About these data: all values are estimated by a machine-learned model of the named method and are neither calculated nor measured. Some random noise has been added.

ML-r2SCAN | Nb$_2$C(01$\bar{1}$1) coated with CuAu(101), with sulfur at an areal density of 7.5 nm^-2 at the boundary (remark: not checked against measurements) | relaxed film-substrate work of separation | about 0.83 J/m2
Going by ML-r2SCAN, the separation energy per unit area (after relaxation, impurity kept on the side that minimizes the energy) for HfGeO$_4$(001) covered first with 3/4 ML of carbon and then with Au(001) (remark: not checked against measurements) should be about 0.16 J/m2.
For the TiN(001)/LaPO$_4$(010) interface after the addition of silicon at a coverage of 0.61 ML (remark: not checked against measurements), the relaxed work of adhesion expected from ML-r2SCAN is 0.3 J/m2.
Question: For Ta$_2$C(01$\bar{1}$1) covered first with 1/3 ML of fluorine and then with Nb(110) (remark: not checked against measurements), what is the relaxed separation work (lower of the values for leaving the impurity on the film or on the substrate) in ML-r2SCAN? Answer: 1.68 J/m2.
Going by ML-r2SCAN, the work of separation for Ba(110) on Ta$_2$Si(112) with titanium at an areal density of 11.0 nm^-2 where the two meet (remark: not checked against measurements) should be about 1.25 J/m2.
